1. VWAs₄ (Cm, #8): ML-DFT-r2SCAN Poisson ratio 0.207